Machine-learning estimates, not calculations

Task: estimate the ML-HSE06 result for the nearest-neighbour pair of C at a site normally held by In and Mo at a site normally held by In in bixbyite In2O3 [Ia-3] (remark: shallow levels aren't counted).
Answer: E(+2/+1) − E_VBM 2.42 eV

Task: estimate the ML-predicted HSE06 result for the S_O-Si_O complex in rhombohedral perovskite LaAlO3 (remark: shallow levels aren't counted).
Answer: ε(-1/-2) above the valence band maximum 3.84 eV

Q: What does estimated HSE06 give for Ba replacing a Ti atom next to Si substituting for Ti in rutile TiO2 (remark: shallow levels aren't counted)?
A: The position of the 0/-2 level above the VBM is 1.15 eV.

Q: What does ML-HSE06 give for a Zr_Al substitution beside Fe at an Al site in α-Al2O3 (remark: shallow levels aren't counted)?
A: The thermodynamic charge transition level (+2/+1) from the valence band is 0.74 eV.